Approximate values from a learned model for real and hypothetical materials (not first-principles results).

Within ML-r2SCAN+rVV10, Al3Ag6Bi3Se4S8 [C2/c] (at 300 kelvin) is found to have a v_median of heat-carrying phonons of 1.23 km s⁻¹.